Output of a DFT surrogate for materials that may not exist (not first-principles results):

interface between Bi(0001) and α-MoB-structured MoB(110) by ML-r²SCAN+rVV10 (remark: this method failed a lab check) → work of separation 1.15 J/m²